Surrogate-model predictions

compound & system & functional & remark & result \\
\hline
monoclinic ZrO$_{2}$ & Mn substitutional on Zr paired with a Zr vacancy defect & ML-HSE06 & shallow levels aren't counted & (+/0) defect level above the top of the valence band 1 eV \\
monoclinic Ga$_{2}$O$_{3}$ & vanadium interstitial paired with the vanadium interstitial & ML-HSE06 & shallow levels aren't counted & (2+/+) defect level above the top of the valence band 3.52 eV \\